Estimates only: a machine-learned model predicted what each named method would give, and no value below is a calculation or measurement. Some random noise has been added.

If ML-estimated r2SCAN is used for the H interstitial at the interface of amorphous Zn0.7Zr0.3O1.3 on Si(001) (remark: an idealized interface; a learned potential made the glass), the resulting dopant segregation energy is -0.3 eV.
For a system consisting of the Se-on-Si substitution at the junction of Ni2In3 and Si(001) (remark: an idealized interface), the ML-estimated r2SCAN segregation energy (final minus initial energy as the dopant leaves the semiconductor interior for the best interface site) is -1.99 eV.
For the Ta (bcc)/Ge(110) heterointerface hosting the S-on-Ge substitution (remark: an idealized interface), the dopant segregation energy expected from ML-estimated r2SCAN is -3.61 eV.
Our ML-estimated r2SCAN estimate of the best-site segregation energy (interface minus semiconductor interior) for Ge on a host lattice site at an interface site in the YIn3/Si(001) stack (remark: an idealized interface) is about -0.6 eV.
The short answer is that the ML-estimated r2SCAN interface segregation energy (lowest-energy interface site minus semiconductor bulk site) for one O atom in an interstitial position at the buried interface of Bi-covered Si(001) (remark: an idealized interface) is -0.47 eV.
When H at an interstitial site at the buried interface of ZrGe-covered Ge(111) (remark: an idealized interface) is treated with ML-estimated r2SCAN, the segregation energy per dopant atom is -0.6 eV.
This section concerns the Ga_Si substitutional defect placed at the amorphous AlO1.29N0.14-on-Si(001) interface (remark: an idealized interface; a learned potential made the glass), whose segregation energy in ML-estimated r2SCAN is -0.2 eV.
Using ML-estimated r2SCAN, we find that the interface segregation energy for the Ag_i defect at the Si(001) face beneath a layer of amorphous Zr0.6Tm0.4O1.54N0.17 (remark: an idealized interface; a learned potential made the glass) is about -2.9 eV.
At the ML-estimated r2SCAN level, the segregation energy per atom (most stable interface position minus a position inside the semiconductor) for interstitial Al at the buried interface of TaB2-covered SiGe(110) (remark: an idealized interface) is -2.8 eV.
We consider the C_i defect sitting between the YPb2 (relaxed from COD 1523371) film and the SiGe(110) surface (remark: an idealized interface), for which the ML-estimated r2SCAN segregation energy per dopant atom is -2.4 eV.
Within the ML-estimated r2SCAN approximation, the segregation energy (best interface site versus semiconductor bulk, negative values favour pile-up) for Se on a host lattice site at the junction of Au and Si(111) (remark: an idealized interface) takes the value about -1.43 eV.
Next is the Mo/Si(110) interface with the F_i defect (remark: an idealized interface), where ML-estimated r2SCAN puts the interface segregation energy (lowest-energy interface site minus semiconductor bulk site) at -1.22 eV.
If ML-estimated r2SCAN is used for the Ga_Si substitutional defect located at the Si(001)/La2Ni3 boundary (remark: an idealized interface), the resulting interfacial segregation energy is -1.2 eV.
When Al at an interstitial site located at the SiGe(001)/ScIn3 boundary (remark: an idealized interface) is treated with ML-estimated r2SCAN, the interfacial segregation energy is about -2.5 eV.
